Values estimated by a neural network for possibly hypothetical materials (not first-principles results):

ML-r²SCAN+rVV10 with HSE06 band edges run on AgMg2GaTe4 [I-42m, tetragonal], substitutional antimony on the tellurium site (Sb_Te), in the growth limit that most favours this defect (remark: further charges may be stable) finished: defect formation energy with E_F halfway between the VBM and CBM = 1.3 eV
ML-r²SCAN run on K4BaV6O18 [R3c, rhombohedral] finished: m_h* = 16 m0
ML-r²SCAN run on RaAlGeF [P3m1], (01-12) surface finished: surface energy γ = 0.6 J/m²
an ML model of a learned potential run on amorphous Al34La33Mg23Si10 oxide finished: mass density (ρ) = 4.3 g/cm^3
ML-r²SCAN run on SrSiP2 [P41212], (001) surface finished: ionization energy = 4.7 eV
ML-r²SCAN with HSE06 band edges run on GaN(000-1)/NbRh interface (remark: this method failed a lab check) finished: electron barrier height = 0.6 eV
ML-r²SCAN with HSE06's shift run on 43.4HfO2-20.4Al2O3-25ZrO2-11.2Nb2O5 glass (mol%) (remark: a learned potential made the glass; this method failed a lab check) finished: predicted Tauc-plot optical bandgap = 4.5 eV
ML-r²SCAN run on NaAu3Hf2O6 [C2/m, monoclinic] finished: average electron effective mass = 0.6 m0
ML-r²SCAN with HSE06 band edges run on 6H-SiC(0001)/ScRu interface (remark: this method failed a lab check) finished: electron barrier height = 1.0 eV
ML-r²SCAN+U run on CoSnO3 [R3c, rhombohedral] finished: m_h* = 7 m0
ML-HSE run on LiCuCO3 [P21/c], Zn on Cu's site (remark: further charges may be stable) finished: (+/0) CTL above the VBM = 1.6 eV
ML-r²SCAN run on film of crystalline MoTiC2 on a-Al2O3, with 2 O/nm² at the interface (remark: a learned potential made the glass) finished: unrelaxed work of adhesion = 2.2 J/m²
an ML model of the study of a defect (r²SCAN+rVV10, against HSE06's band edges) run on SnS [Pnma, orthorhombic], interstitial hydrogen atom (H_i) (remark: further charges may be stable) finished: defect formation energy for a midgap Fermi level, minimized over the allowed atomic chemical potentials = 1.5 eV
ML-r²SCAN run on 27.4La2O3-53.5SiO2-19.1MgO glass (mol%) (remark: a learned potential made the glass) finished: ΔE_form = -3.3 eV/atom
ML-HSE run on Ag2Se3Sn [Pm] finished: predicted bandgap = 0.0 eV
an ML model of a learned potential run on Sb13As9Si57Te21 glass finished: mass density (ρ) = 4.3 g/cm^3
ML-r²SCAN run on CaFeSbO5(1 1 0) slab [C2/c, monoclinic] finished: surface energy γ = 1.2 J/m²
ML-RPBE run on Zr4GaC2S(0001) slab [P-6m2, hexagonal] finished: E_ads(O) from RPBE = -2.9 eV
ML-r²SCAN with hybrid band edges run on amorphous Nb0.8Ta0.2O2.5 on GaN (remark: a learned potential made the glass; this method failed a lab check) finished: electron barrier height = 0.8 eV
ML-r²SCAN run on 28.1Y2O3-51.9SiO2-20La2O3 glass (mol%) (remark: a learned potential made the glass) finished: ΔE_form = -3.5 eV/atom
ML-r²SCAN, from the Fermi surface run on SeRhAl [Imma, orthorhombic] finished: average Drude plasma frequency = 2.7 eV
ML-r²SCAN+rVV10 run on O4Pt2CuLa [P-6m2, hexagonal] finished: shear modulus G = 35 GPa
ML-r²SCAN with HSE06's shift run on amorphous Si87Ca13 oxide (remark: a learned potential made the glass; this method failed a lab check) finished: predicted Tauc-plot optical bandgap = 7.1 eV
ML-r²SCAN+rVV10 with HSE06 band edges run on Sr2TiO4(110) [I4/mmm]/Pb2ZrTiO6(100) [I4mm] [perovskite (110)] finished: valence band offset E_v(film) − E_v(substrate) = -0.6 eV
ML-r²SCAN run on La11Co20RhO48 [F222, orthorhombic] finished: bulk modulus B_0 = 175 GPa
ML-r²SCAN run on Gd2Ni17 [R-3m, rhombohedral] finished: formation enthalpy = -0.2 eV/atom
ML-RPBE run on Pd3Te4(0001) slab [R-3m, rhombohedral] finished: RPBE adsorption energy of OOH = 4.2 eV
ML-r²SCAN run on Cr13Os3 [Amm2, orthorhombic] finished: ρ(300 K) = 44 μΩ cm
ML-r²SCAN run on In7Ga24BN32 [P-43m] finished: static dielectric constant = 11
ML-r²SCAN run on Sr4HgSb2As2Se3S2 [P-1, triclinic] finished: formation enthalpy = -1.3 eV/atom
ML-r²SCAN run on AlSb(110)/Ta2Si interface finished: γ_int = 1.5 J/m²
ML-HSE run on SrNi2O6 [Pnma, orthorhombic] finished: static dielectric constant = 12